TiC (100) contact to 1L-Bi2Se3
functional: ML-r2SCAN+rVV10 with HSE06 band edges
remark: this method failed a lab check
n-type SBH: -0.7 eV

P-3m1 Tm2O2S(0001) on Fm-3m RbF(100)
functional: ML-r2SCAN+rVV10 with HSE06 band edges
remark: 4f levels left out
valence band offset ΔEv (positive if lower in RbF): 4.1 eV

TaBe4MoP6S22 [P-1]
functional: ML-r2SCAN+rVV10
effective mass (holes): 7 m₀

(0001)-oriented PrAu3In2 surface [P-3m1, no. 164]
functional: ML-RPBE
DFT-RPBE HCOO adsorption energy: -1.1 eV